{"formula": "two-layer FeSiTe3 slab", "xc": "ML-r2SCAN+rVV10", "remark": "this method failed a lab check", "separation work [J/m^2]": 0.293}
{"formula": "K2P2O5F2", "sg": "#15", "xc": "ML-r2SCAN and r2SCAN+rVV10", "high-frequency dielectric constant": 2.12}
{"formula": "Rb3K3P2", "sg": "#156", "xc": "ML-GW (G0W0@r2SCAN)", "estimated energy gap [eV]": 1.13}
{"formula": "InZr4S8", "sg": "R-3m", "case": "(0001) surface", "xc": "an ML model of the study of adsorption in HSE06+D4 (starting from r2SCAN's structures)", "S* adsorption energy ΔE_ads (hybrid DFT, HSE06+D4) [eV]": 0.71}
{"formula": "non-crystalline In0.13Te0.87", "xc": "ML-r2SCAN+rVV10", "remark": "a learned potential made the glass", "Young's modulus (Y) [GPa]": 20.7}
{"formula": "BaZn3Pt2", "sg": "#191", "case": "(10-10) surface plane", "xc": "ML-r2SCAN+rVV10", "work function [eV]": 2.47}
{"formula": "Y5Au2Ga", "sg": "#55", "case": "(041) surface plane", "xc": "ML-DFT-r2SCAN", "work function [eV]": 3.34}
{"formula": "CaNa2N3", "sg": "#71", "case": "(101) surface plane", "xc": "ML-DFT-r2SCAN", "γ_surf [J/m^2]": 0.52}